Estimated by a model fitted to DFT

formula	case	method	result
θ-Al2O3	In replacing an Al atom beside F in place of one O atom	surrogate HSE06	binding energy of the pair in charge state +1 0.15 eV
monoclinic ZrO2	Cl interstitial directly beside substitutional C on the O site	ML-HSE06	complex binding energy for total charge -1 1.33 eV